Pd5 Sc1 Si2 (Immm); ML-r²SCAN; lowest plasmon: 15.8 eV
Be1 Fe1 Nb1 (Imma); ML-r²SCAN; lowest plasmon: 19.5 eV